Surrogate-model predictions

According to ML-estimated hybrid DFT (HSE06), an As dopant on an O site complexed with an In dopant on a Ga site in β-Ga2O3 (remark: shallow levels aren't counted) has a transition level above valence band (+3/+1) of 1.69 eV. At the estimated hybrid DFT (HSE06) level, N on C's site next to S on C's site in 3C-SiC (F-43m) (remark: shallow levels aren't counted) shows a transition level above valence band (+2/+1) of 1.86 eV.